Y6InGa4GeTe3 (space group Amm2), (111) surface; ML-r2SCAN+rVV10; work function 3.7 eV
ML SnS/Ni(111) interface; ML-r2SCAN+rVV10 with HSE06 band edges (remark: this method failed a lab check); electron barrier 0.8 eV
MgCo(TeO3)2 (space group No. 15); ML-HSE06; predicted band gap 3.7 eV
Ga5Ag5Te4Se6 (120) (space group No. 33); ML-r2SCAN; surface energy 0.3 J/m2
body-centered cubic strontium, isolated Mn solute atom; ML-r2SCAN; heat of solution from its element 0.9 eV
a-As–Sb–Te (26 at.% As, 7 at.% Sb and 67 at.% Te); ML-r2SCAN+D3 (remark: a learned potential made the glass); predicted gap without tail states 0.9 eV
P63/mmc AuSn(10-11) on I-42d CaGeN2(101); ML-r2SCAN+rVV10 with HSE06 band edges (remark: this method failed a lab check); electron barrier 2.4 eV
Sr3SnSe4 (space group No. 217); ML-r2SCAN and r2SCAN+rVV10; electronic permittivity 6.5
a-Ge–Si–Te–S (26 at.% Ge, 17 at.% Si, 30 at.% Te and 27 at.% S); ML-r2SCAN (remark: a learned potential made the glass); static dielectric constant 13
Ti6SnZn (space group No. 187); ML-r2SCAN; formation energy -0.2 eV/atom
Zn4Ga3TeAs5 (space group P21/m); ML-r2SCAN+rVV10; bulk modulus 67 GPa
As2Te3 (space group R-3m), at 300 K; ML-r2SCAN+rVV10; isotopically pure lattice thermal conductivity 1.4 W/(m K)
NaPtIO6 (space group No. 149); ML-r2SCAN; hole mass 6 m_e
amorphous Si63N37 at 2.911 g/cm³; ML-r2SCAN+rVV10 (remark: a learned potential made the glass); Young's modulus 199 GPa
boron arsenide (space group No. 216), Cl_i, at the chemical potential limit most favorable to the defect; ML-r2SCAN with HSE06 band edges (remark: further charges may be stable); formation energy with Fermi level in mid gap 6.9 eV
CuAu(101)–Si3N4(0001) (β-silicon nitride type) interface; ML-r2SCAN+rVV10 (remark: this method failed a lab check); work of separation 1.4 J/m²
amorphous Zn0.8Hf0.2O1.2 on monolayer WS2; ML-r2SCAN with hybrid band edges (remark: a learned potential made the glass; this method failed a lab check); electron barrier 0.7 eV
R-3m BaTiF6(01-12) on Pna21 BeSiN2(010), fit 2; ML-r2SCAN+rVV10 with HSE06 band edges; valence offset (film less substrate) -3.9 eV
CaCu5-type NdPt5 (10-10); ML-r2SCAN; surface energy 1.7 J/m2
NbRh3(111) (Pm-3m) covered by Sb(0001) (R-3m), lattice match 2; ML-r2SCAN+rVV10 (remark: this method failed a lab check); work of separation 2.2 J/m²
Mg2Hf5O12 (space group No. 1); ML-DD-r2SCANH with spin-orbit coupling; predicted band gap 7.2 eV
AlTlSi9C (021) (space group No. 14); ML-r2SCAN+rVV10; ionization potential 4.6 eV
a-HfO1.71N0.19/GaN stack; ML-r2SCAN with hybrid band edges (remark: a learned potential made the glass; this method failed a lab check); electron barrier 1.6 eV
Y4Sc3S8 (space group I4/mmm); ML-r2SCAN; shear modulus 57 GPa